Properties predicted by machine learning:

We ran ML-r²SCAN on YAu8Ga2 (C2/m) and found that its predicted bandgap is 0.00 eV.